a-Te0.46Se0.39Sb0.15 / ML-r2SCAN+D3 (remark: a learned potential made the glass) / estimated gap without tail states 0.95 eV
a-Si0.52P0.26Ta0.22O2.24 / ML-DFT-r2SCAN (remark: a learned potential made the glass) / static dielectric constant 6.12
monoclinic Ca3WO6(001)/hexagonal CuScO2(10-10) / ML-r2SCAN+rVV10 with HSE06 band edges / valence offset (film less substrate) -2.03 eV
CdSO3 (R-3), (40-41) surface / ML-DFT-r2SCAN / surface energy 0.34 J/m²
Ni3Rb2S4 (Fmmm) / ML-DFT-r2SCAN / static dielectric constant 8.5
(Th,Te)Ox-inserted amorphous SiO2/HfO2 (inserted cations: 50% Th, 50% Te) / ML-DFT-r2SCAN (remark: a learned potential made the glass; this method failed a lab check; the HfO2 is largely crystalline) / threshold shift -0.574 V
Sr3Tl2Zr4 (111) surface (Cm) / ML-DFT-r2SCAN / work function 2.79 eV
Mo3AlN2 (P63/mmc) / ML-DFT-r2SCAN (remark: without LO-TO splitting) / highest zone-center phonon frequency 613 cm⁻¹